Task: estimate the ML-r2SCAN with HSE06's shift result for S$_{0.4}$Se$_{0.39}$Ge$_{0.18}$Si$_{0.03}$ glass (remark: a learned potential made the glass; this method failed a lab check).
Answer: estimated Tauc gap 2.00 eV